# Learned estimates of DFT results for materials that may not exist (not simulated directly)

At the ML-r2SCAN meta-GGA level, AlTiCoRh (F4̄3m) shows a rigidity modulus of 99 GPa.
According to ML-r2SCAN+rVV10, Ge4ZnSe5 (P-4m2) has a rigidity modulus of 24.8 GPa.